These calculated values have been blurred a little, so none is exact

crystal; symmetry; case; functional; remark; result
HfO2; Pca21; Mg on Hf's site next to Zr on Hf's site; approximate HSE06; the host may rearrange around Mg_Hf(0); binding energy for Mg(Hf) (q = 0) + Zr(Hf) (q = 0) -> (Mg(Hf)–Zr(Hf)) (q = 0) (positive if bound) 0.76 eV
c-indium(III) oxide; -; Mo(In)-O(i) associate; approximate HSE06; -; binding energy for Mo(In) (q = +1) + O(i) (q = 0) + e⁻ -> (Mo(In)–O(i)) (q = 0) (positive if bound) 2.89 eV
4H-silicon carbide; -; Sc(Si)-V(Si) associate; approximate HSE06; "Sc_Si–v_Si(0) can rearrange into a lower defect; the host may rearrange around Sc_Si–v_Si(0); Sc_Si–v_Si can rearrange into a lower defect; v_Si can rearrange into a lower defect"; binding energy for neutral pair from neutral constituents (positive if bound) 0.95 eV
gallium(III) nitride; -; As(N)-P(N) associate; approximate HSE06; -; binding energy for neutral pair from neutral constituents (positive if bound) 0.03 eV
alpha-quartz SiO2; P3221; Mg on Si's site next to interstitial F; approximate HSE06; "Mg_Si–F_i(-3) may not be converged; Mg_Si–F_i can rearrange into a lower defect; F_i can rearrange into a lower defect"; binding energy for Fermi level at the conduction band minimum (positive if bound) -1.11 eV
aluminum nitride; -; Ge(Al)-Mg(Al) associate; approximate HSE06; -; binding energy for Ge(Al) (q = +1) + Mg(Al) (q = 0) -> (Ge(Al)–Mg(Al)) (q = +1) (positive if bound) 0.64 eV
HfZrO4; Pc; F on O's site next to F on O's site, an ordered alloy; approximate HSE06; -; binding energy for F(O) (q = -1) + F(O) (q = -1) -> (F(O)–F(O)) (q = -2) (positive if bound) 0.57 eV
magnesia; -; H(i)-H(i) associate; approximate HSE06; -; binding energy for Fermi level at the conduction band minimum (positive if bound) -0.3 eV
gallium(III) arsenide; -; Cu(Ga)-S(As) associate; approximate HSE06; -; binding energy for Fermi level in the middle of the gap (positive if bound) 0.73 eV
α-Al2O3; R-3c; Ga on Al's site next to a vacancy of Al; approximate HSE06; "Ga_Al–v_Al can rearrange into a lower defect; v_Al can rearrange into a lower defect"; binding energy for Ga(Al) (q = 0) + V(Al) (q = -1) -> (Ga(Al)–V(Al)) (q = -1) (positive if bound) 0.31 eV
rhombohedral LaAlO3; R-3c; Sr on La's site next to a vacancy of O; approximate HSE06; -; binding energy for Sr(La) (q = -1) + V(O) (q = +2) -> (Sr(La)–V(O)) (q = +1) (positive if bound) 0.22 eV
zinc(II) oxide; -; Mg(Zn)-V(Zn) associate; approximate HSE06; -; binding energy for Mg(Zn) (q = 0) + V(Zn) (q = -2) -> (Mg(Zn)–V(Zn)) (q = -2) (positive if bound) -0.05 eV
cubic boron arsenide; -; V(B)-H(i) associate; approximate HSE06; -; binding energy for Fermi level at the valence band maximum (positive if bound) 2 eV
monoclinic zirconium dioxide; P21/c; Y(Zr)-V(O) associate; approximate HSE06; -; binding energy for Fermi level at the conduction band minimum (positive if bound) -0.04 eV
indium(III) phosphide; -; C(P)-S(P) associate; approximate HSE06; -; binding energy for neutral pair from neutral constituents (positive if bound) 1.56 eV
zirconium orthosilicate; I41/amd; H(i)-H(i) associate; approximate HSE06; -; binding energy for H(i) (q = -1) + H(i) (q = +1) -> (H(i)–H(i)) (q = 0) (positive if bound) 1.56 eV
cadmium telluride; -; V(Cd)-V(Te) associate; approximate HSE06; -; binding energy for Fermi level in the middle of the gap (positive if bound) 1.7 eV
tungstenite (tungsten disulphide); P63/mmc; C(S)-V(S) associate; approximate HSE06; -; binding energy for neutral pair from neutral constituents (positive if bound) 0.98 eV
rutile (titania); -; F(O)-F(O) associate; approximate HSE06; sensitive to the host's soft mode; binding energy for F(O) (q = 0) + F(O) (q = 0) -> (F(O)–F(O)) (q = 0) (positive if bound) -0.13 eV
silicon; -; Bi(Si)-N(i) associate; approximate HSE06; -; binding energy for Bi(Si) (q = +1) + N(i) (q = 0) -> (Bi(Si)–N(i)) (q = +1) (positive if bound) 0.57 eV
tetragonal STO; I4/mcm; F(O)-V(Ti) associate; approximate HSE06; "sensitive to the host's soft mode; the perfect host can distort, which the reference lacks; the host may rearrange around F_O–v_Ti(+1); F_O–v_Ti can rearrange into a lower defect; the host may rearrange around v_Ti(0); v_Ti can rearrange into a lower defect"; binding energy for F(O) (q = +1) + V(Ti) (q = 0) -> (F(O)–V(Ti)) (q = +1) (positive if bound) 0.4 eV
monoclinic gallium(III) oxide; -; N(O)-Zn(Ga) associate; approximate HSE06; the host may rearrange around N_O–Zn_Ga(+4); binding energy for N(O) (q = +4) + Zn(Ga) (q = 0) -> (N(O)–Zn(Ga)) (q = +4) (positive if bound) 1.22 eV
hafnon (hafnium orthosilicate); -; P(Si)-Ti(Hf) associate; approximate HSE06; -; binding energy for P(Si) (q = -1) + Ti(Hf) (q = -1) -> (P(Si)–Ti(Hf)) (q = -2) (positive if bound) 0.12 eV
hexagonal boron nitride; -; C(N)-H(i) associate; approximate HSE06; C_N–H_i(-2) is lower with its parts further apart; binding energy for C(N) (q = -1) + H(i) (q = -1) -> (C(N)–H(i)) (q = -2) (positive if bound) -0.53 eV
gallium(III) phosphide; -; N(P)-S(P) associate; approximate HSE06; the host may rearrange around N_P–S_P(-1); binding energy for N(P) (q = 0) + S(P) (q = +1) + 2 e⁻ -> (N(P)–S(P)) (q = -1) (positive if bound) 0.18 eV
gallium antimonide; -; Te(Sb)-V(Sb) associate; approximate HSE06; "Te_Sb–v_Sb can rearrange into a lower defect; v_Sb(-1) can rearrange into a lower defect; v_Sb can rearrange into a lower defect"; binding energy for Te(Sb) (q = +1) + V(Sb) (q = -1) + 2 e⁻ -> (Te(Sb)–V(Sb)) (q = -2) (positive if bound) 0.73 eV